Estimates, from a fitted model

compound | ML-estimated Debye temperature [K]
Ge0.3Si0.7C (P6_3mc, No. 186) 953
As7Ga3K4Si2 221
Sb0.8Au0.2Se6IF6 147
La(TeRh)2 (P4/nmm, No. 129) 216
AlBMoO6 460
Cr3Sb2O12 335
AlV4Te8 209
MgRh2 (Fd-3m, No. 227) 325
La3Sn13Ir4 239
B6Co12Tb (R-3m) 528
LuCu4Zn0.04Cd0.96 266
PrCuSe4 238
La2Re3Si5 (P4/mnc, No. 128) 344
BaPt2As3 208
TaY2 221
Co2CdSn0.33Sb0.67 293
CuIr2Te3.87S0.13 159
BaNb2S5 275
Co0.05B2Ir4.95Pt2.15 284
ErS3 260
Ga2SnTe5 184
SrCu 173
Lu6Ni2Pt 196
Y3Ag 205
KCdPO4 352
KH6P6O4Br 249
Hg2Ir2S7 213
SiRu4W 373
TaCo0.7Fe0.53Te3 180
Ti4In19.64S1.36 195
CuWSe3 201
Y3Ni2B2N3 (I4/mmm, No. 139) 434